Estimated by a model fitted to DFT

Ca4Bi2O (001) [I4/mmm]/KCl (100) [Fm-3m] / ML-predicted r²SCAN+rVV10 / ideal work of separation (W_sep) 0.29 J m-2
CsF (110) [Fm-3m]/MgTe2O5 (110) [Pbcn] / ML-predicted r²SCAN+rVV10 / ideal work of separation (W_sep) 0.72 J m-2
Fm-3m Ni(100) on I41/amd LuVO4(110) / ML-predicted r²SCAN+rVV10 (remark: this method failed a lab check: work of separation) / ideal work of separation (W_sep) 1.45 J m-2
LaNi2 (110) [Fd-3m]/ScS (100) [Fm-3m] / ML-predicted r²SCAN+rVV10 / ideal work of separation (W_sep) 1.68 J m-2